Within ML-r²SCAN, TbBiSe3 [R3c] is found to have a mean lattice thermal conductivity with one isotope of each element at 300 K by the Boltzmann equation in r2SCAN of 1.37 W/(m K).
Within ML-r²SCAN, AuIn3O6 [P-1] (calculated at 300 K) is found to have an isotopically pure lattice thermal conductivity of 7.6 W/(m K).
Ra3AlIn3Sn3As10 [I-42d] (temperature: 300) was studied in ML-r2SCAN+rVV10, where its mean lattice thermal conductivity with one isotope of each element at 300 K by the Boltzmann equation in r2SCAN equals 0.93 W/(m K).
Within ML-r²SCAN, Sr2Hf3S8 [C2/m] (calculated at 300 K) is found to have an isotopically pure lattice thermal conductivity of 3.17 W/(m K).
CdBr2 [Pnma] (calculated at 300 K) was studied in ML-r2SCAN+rVV10, where its isotopically pure lattice thermal conductivity equals 1.01 W/(m K).
Within ML-r2SCAN+rVV10, TlAlS2 [I4/mcm] is found to have a mean lattice thermal conductivity with one isotope of each element at 300 K by the Boltzmann equation in r2SCAN of 1.46 W/(m K).
Cs3CdTe3 [C2/m] was studied in ML-r2SCAN+rVV10, where its mean lattice thermal conductivity with one isotope of each element at 300 K by the Boltzmann equation in r2SCAN equals 0.36 W/(m K).
Within ML-r2SCAN+rVV10, Ba3CaS4 [Cmmm] (temperature: 300) is found to have a mean lattice thermal conductivity with one isotope of each element at 300 K by the Boltzmann equation in r2SCAN of 3.8 W/(m K).
Ru2SiO7 [P21] (calculated at 300 K) was studied in ML-r²SCAN, where its isotopically pure lattice thermal conductivity equals 13.8 W/(m K).
Within ML-r2SCAN+U, PdCrF5 [C2/c] (calculated at 300 K) is found to have an isotopically pure lattice thermal conductivity of 4.5 W/(m K).
Ba4Lu2Mg6O13 [Pmmm] (calculated at 300 K) was studied in ML-r²SCAN, where its isotopically pure lattice thermal conductivity equals 4.0 W/(m K).
Within ML-r²SCAN, Lu2Ga2S3O3 [Pnma] is found to have a mean lattice thermal conductivity with one isotope of each element at 300 K by the Boltzmann equation in r2SCAN of 5.0 W/(m K).
Within ML-r²SCAN, Nd6Mg2Zn4S10O5 [Fmmm] (at 300 K) is found to have an isotopically pure lattice thermal conductivity of 1.85 W/(m K).
Within ML-r2SCAN+rVV10, Li2MgCdAl2P4 [I-4] is found to have a mean lattice thermal conductivity with one isotope of each element at 300 K by the Boltzmann equation in r2SCAN of 7.5 W/(m K).
Within ML-r2SCAN+U, NiSiWO6 [P42nm] (calculated at 300 K) is found to have an isotopically pure lattice thermal conductivity of 12.0 W/(m K).
Na2LiSb [P63/mmc] (temperature: 300) was studied in ML-r2SCAN+rVV10, where its mean lattice thermal conductivity with one isotope of each element at 300 K by the Boltzmann equation in r2SCAN equals 2.25 W/(m K).